Approximate values from a learned model for possibly hypothetical materials (not simulated directly).

ML-r²SCAN+rVV10 shifted to the HSE06 gap run on Gd2Y3H3F12 (Pnma, no. 62) finished: birefringence in the long-wavelength limit = 0.0189